Surrogate-model predictions for materials that may not exist.

crystal  space group  functional  effective LO phonon energy ħω_LO [meV]
HoAgTe<sub>2</sub>  P2<sub>1</sub>2<sub>1</sub>2<sub>1</sub>  ML-DFT (r2SCAN)  17.3